# Estimates from a network trained on simulations for possibly hypothetical materials

CaS (100)/FePt (001) interface by ML-r2SCAN+rVV10 (remark: this method failed a lab check) → work of separation (WoS) 1.50 J m-2
ZrRu (110)/ZrSi2 (021) interface by ML-r2SCAN+rVV10 (remark: this method failed a lab check) → work of separation (WoS) 3.72 J m-2
Li2S (110)/CoF2 (100) interface by ML-r2SCAN+rVV10 (remark: this method failed a lab check) → work of separation (WoS) 0.96 J m-2
β-W (100)/Si3Ge (112) [diamond structure (110)] interface by ML-r2SCAN+rVV10 (remark: this method failed a lab check) → work of separation (WoS) 4.18 J m-2
C2/m MgV2O6(001) on Pnma Sb2S3(100), fit 2 by ML-r2SCAN+rVV10 (remark: this method failed a lab check) → work of separation (WoS) 0.27 J m-2
C2/m TaAs2(10-1) on C2/c BiVO4(010) by ML-r2SCAN+rVV10 (remark: this method failed a lab check) → work of separation (WoS) 0.57 J m-2
Im-3m Ta(110) on I4/mcm CuAl2(101) by ML-r2SCAN+rVV10 (remark: this method failed a lab check) → work of separation (WoS) 3.89 J m-2
TbAs (100)/YCuS2 (100) interface by ML-r2SCAN+rVV10 (remark: this method failed a lab check) → work of separation (WoS) 0.69 J m-2
Ag (110)/PtS (100) interface by ML-r2SCAN+rVV10 (remark: this method failed a lab check) → work of separation (WoS) 1.89 J m-2
SrF2 (110)/MgO (100) interface by ML-r2SCAN+rVV10 (remark: this method failed a lab check) → work of separation (WoS) 0.54 J m-2
P63/mmc Ti(0001) on P63/mmc Ru(0001) by ML-r2SCAN+rVV10 (remark: this method failed a lab check) → work of separation (WoS) 5.99 J m-2
CuGaSe2 (101)/K3AuO (100) interface by ML-r2SCAN+rVV10 (remark: this method failed a lab check) → work of separation (WoS) 0.91 J m-2
Pm-3m HoRh(111) on P21/m ZrTe3(001) by ML-r2SCAN+rVV10 (remark: this method failed a lab check) → work of separation (WoS) 2.13 J m-2
Imm2 Cu2GeTe3(010) on Pnnm NiSb2(101) by ML-r2SCAN+rVV10 (remark: this method failed a lab check) → work of separation (WoS) 0.73 J m-2
Au (110)/BaTiF6 (11-20) interface by ML-r2SCAN+rVV10 (remark: this method failed a lab check) → work of separation (WoS) 0.34 J m-2
tetragonal BaTiO3 (210)/SrSiO3 (10-1) interface by ML-r2SCAN+rVV10 (remark: this method failed a lab check) → work of separation (WoS) 1.21 J m-2
BaBr2 (101)/rhombohedral Ga2O3 (01-12) interface, lattice match 2 by ML-r2SCAN+rVV10 (remark: this method failed a lab check) → work of separation (WoS) 0.62 J m-2
Pm-3m SmRh(100) on P63/mmc SrCuAs(0001) by ML-r2SCAN+rVV10 (remark: this method failed a lab check) → work of separation (WoS) 2.12 J m-2
ZnF2 (100)/Bi2MgO6 (110) interface by ML-r2SCAN+rVV10 (remark: this method failed a lab check) → work of separation (WoS) 1.59 J m-2
Fm-3m TiC(100) on P4/nmm HfSiS(001) by ML-r2SCAN+rVV10 (remark: this method failed a lab check) → work of separation (WoS) 0.56 J m-2
Cu3Al (100)/Pt2Si (101) interface by ML-r2SCAN+rVV10 (remark: this method failed a lab check) → work of separation (WoS) 2.83 J m-2
SnO2 (100)/Ga2AsP (100) [zincblende (110)] interface by ML-r2SCAN+rVV10 (remark: this method failed a lab check) → work of separation (WoS) 1.06 J m-2
Pnma SrTa2O6(001) on I4/mcm Nb5Ge3(110) by ML-r2SCAN+rVV10 (remark: this method failed a lab check) → work of separation (WoS) 1.97 J m-2
Im-3m Li(100) on I4/mmm Na4OI2(001), fit 2 by ML-r2SCAN+rVV10 (remark: this method failed a lab check) → work of separation (WoS) 0.16 J m-2